## CaHf<sub>15</sub>O<sub>31</sub>(001) surface (space group P1)
an ML model of the study of adsorption in HSE06 (starting from r2SCAN's structures) results
ΔE_F* (HSE06): 1.3 eV

## SmTc<sub>6</sub>Au<sub>6</sub>(103) surface (space group Immm)
ML-RPBE results
O adsorption energy (RPBE): -0.6 eV

## Ir<sub>6</sub>Ni<sub>16</sub>Si<sub>7</sub>(110) surface (space group Fm-3m)
ML-r²SCAN results
H adsorption energy (r2SCAN): -1.0 eV

## FeSn<sub>2</sub>Cu(0001) surface (space group R-3m)
ML-RPBE results
COOH adsorption energy (RPBE): -0.2 eV

## RhPt<sub>3</sub>(111) surface (space group P4<sub>2</sub>/mnm)
an ML model of the study of adsorption in HSE06+D4 (starting from r2SCAN+rVV10's structures) results
energy change on hydrogen adsorption using the HSE06 hybrid functional with Grimme's D4 dispersion: -0.7 eV

## AgTi12As6O6N6 (space group P-62m), (10-10) surface
ML-r²SCAN results
F adsorption energy (r2SCAN): -1.9 eV

## TlZn<sub>2</sub>GaTe<sub>4</sub>(100) surface (space group I-4)
ML-RPBE results
H adsorption energy (RPBE): 0.7 eV

## YbCrNi<sub>2</sub>Pd<sub>4</sub>(140) surface (space group Amm2)
ML-RPBE results
H adsorption energy (RPBE): -0.5 eV

## Pd3Sc2S2 (space group C2/m), (100) surface
ML-RPBE results
CO adsorption energy (RPBE): -0.8 eV

## MgZr<sub>2</sub>O<sub>5</sub>(100) surface (space group Cmcm)
an ML model of the study of adsorption in HSE06 (starting from r2SCAN's structures) results
ΔE_H* (HSE06): 1.2 eV

## BaLaAl<sub>4</sub>(331) surface (space group F-43m)
ML-RPBE results
H adsorption energy (RPBE): -0.4 eV

## Y2Zn (space group C2/c), (22-1) surface
ML-r²SCAN results
ΔE<sub>ads</sub>(OH) at the r²SCAN level: -2.9 eV

## VZn<sub>3</sub>(111) surface (space group Pm-3m)
ML-RPBE results
H adsorption energy (RPBE): -0.4 eV

## Hf<sub>4</sub>TaNb<sub>7</sub>Cu<sub>8</sub>Si<sub>4</sub>(001) surface (space group Pm)
ML-RPBE results
O adsorption energy (RPBE): -2.4 eV

## YTi2Sn (space group Fm-3m), (110) surface
ML-RPBE results
H adsorption energy (RPBE): -1.0 eV

## Nb<sub>4</sub>V<sub>2</sub>N(111) surface (space group Fd-3m)
ML-r²SCAN results
H adsorption energy (r2SCAN): -1.2 eV

## EuMoH<sub>5</sub>(100) surface (space group P2<sub>1</sub>/m)
ML-RPBE results
CO adsorption energy (RPBE): -0.4 eV

## AuBeSb (space group F-43m), (100) surface
ML-RPBE results
OH adsorption energy (RPBE): -0.8 eV

## Cr<sub>4</sub>P<sub>3</sub>(111) surface (space group Pm-3m)
ML-RPBE results
CO adsorption energy (RPBE): -1.4 eV

## Ta<sub>2</sub>TiC<sub>2</sub>(20-1) surface (space group C2/c)
ML-RPBE results
H adsorption energy (RPBE): -0.9 eV

## Zr<sub>2</sub>InGe(11-22) surface (space group P6<sub>3</sub>/mmc)
ML-RPBE results
CO adsorption energy (RPBE): -1.6 eV

## V3W5 (space group Im-3m), (100) surface
an ML model of the study of adsorption in HSE06 (starting from r2SCAN's structures) results
ΔE_S* (HSE06): -3.5 eV

## LaRh(100) surface (space group I4<sub>1</sub>32)
ML-r²SCAN results
H adsorption energy (r2SCAN): -0.8 eV

## HfTi2Ni4As4 (space group Pm), (001) surface
ML-RPBE results
O adsorption energy (RPBE): -0.8 eV